Estimated by a model fitted to DFT

{"formula": "monoclinic hafnium oxide", "case": "interstitial In diffusion, q=+3", "xc": "ML-HSE06", "migration barrier [eV]": 2.38}
{"formula": "α-alumina", "case": "Sr substitutional on Al paired with a Be substitutional on Al", "xc": "estimated HSE06", "binding energy (positive if they attract) (between neutral defects) [eV]": 1.43}
{"formula": "diamond-cubic Ge", "sg": "Fd-3m", "case": "B on Ge's site next to Sb on Ge's site", "xc": "estimated HSE06", "binding energy (positive if they attract) (between neutral defects) [eV]": 1.09}
{"formula": "silicon", "case": "vanadium in an interstitial position paired with a Te substitutional", "xc": "estimated HSE06", "remark": "shallow levels aren't counted", "transition level above valence band (+2/+1) [eV]": 0.3}